A fitted model's guesses for real and hypothetical materials (not first-principles results).

ML-r2SCAN, quasi-harmonic to first order run on Mg3Zr3SiO11 (Pbcn, #60) finished: r²SCAN orientation-averaged coefficient of linear thermal expansion at room temperature = 7.4 ppm/°C
ML-r2SCAN, quasi-harmonic to first order run on MgGa5Si16Ir14Ru8 (R3m) finished: r²SCAN orientation-averaged coefficient of linear thermal expansion at room temperature = 6.9 ppm/°C
ML-r2SCAN run on Be2SnO4 (P-1) finished: direction-averaged coefficient of linear thermal expansion (CLTE) at room temperature = 4.9 ppm/°C
ML-r2SCAN+rVV10, quasi-harmonic to first order run on BaSeS2 (C2/c, #15) finished: r²SCAN orientation-averaged coefficient of linear thermal expansion at room temperature = 20.1 ppm/°C